Machine-learning estimates, not calculations

According to surrogate r2SCAN+rVV10, Pnma Co₂Si(001) on top of Cmce CoGe₂(111) has a work of separation of 3.2 J m⁻².
At the surrogate r2SCAN+rVV10 level, P6₃/mmc GaS(0001) on top of Fm3̄m Li₂Te(111) shows a work of separation of 0.24 J m⁻².
At the surrogate r2SCAN+rVV10 level, P6₃/mmc Ta₄AlC₃(0001) on top of P6₃/mmc Cr₂AlC(101̄0) shows a work of separation of 3.11 J m⁻².
At the surrogate r2SCAN+rVV10 level, Fd3̄m La₂Zr₂O₇(110) on top of Fd3̄m Ca₂Nb₂O₇(110) shows a work of separation of 2.63 J m⁻².
At the surrogate r2SCAN+rVV10 level, TiAl(101) deposited on C-terminated tungsten carbide-structured WC(0001) (remark: this method has passed no lab check, and failed one on pairs that react) shows a work of separation of 7.76 J m⁻².
At the surrogate r2SCAN+rVV10 level, P6₃/mmc VP(101̄0) on top of Pm3̄m ZrRu(110) shows a work of separation of 3.6 J m⁻².
According to surrogate r2SCAN+rVV10, Fd3̄m Ti₂C(100) on top of Pm3̄m TiRe(100) has a work of separation of 6.61 J m⁻².
According to surrogate r2SCAN+rVV10, CuAu(101) deposited on thortveitite-structured Y₂Si₂O₇(110) (remark: this method failed a lab check: a work of adhesion's change between two substrates) has a work of separation of 0.89 J m⁻².
According to surrogate r2SCAN+rVV10, Im-3m Fe(110) on Cmcm TaB(010) has a work of separation of 5.84 J m⁻².
At the surrogate r2SCAN+rVV10 level, P6₃/m Ti₃Se₄(101̄0) on top of Pm3̄m Ca₃SnO(100) (remark: this method failed a lab check: work of separation) shows a work of separation of 1.23 J m⁻².
According to surrogate r2SCAN+rVV10, Pnma Ni₂Ge(001) on top of I4/mcm Hf₂Ge(211) has a work of separation of 3.87 J m⁻².
According to surrogate r2SCAN+rVV10, Pm3̄m YAg(110) on top of Fd3̄m Ge(110) (remark: this method failed a lab check: work of separation) has a work of separation of 2.42 J m⁻².
According to surrogate r2SCAN+rVV10, Pm3̄n Nb₃Sn(110) on top of I4̄2d ZnSnSb₂(110) (remark: this method failed a lab check: work of separation) has a work of separation of 3.06 J m⁻².
According to surrogate r2SCAN+rVV10, P4/nmm PrSF(001) on top of Fm3̄m Li₂Te(111) has a work of separation of 0.48 J m⁻².
At the surrogate r2SCAN+rVV10 level, Fm3̄m Cs₂ZrCl₆(110) on top of Fddd Sc₂S₃(001) shows a work of separation of 0.42 J m⁻².
At the surrogate r2SCAN+rVV10 level, Pna21 CdP2(010) on Pnma SrCaSn(100) shows a work of separation of 1.66 J m⁻².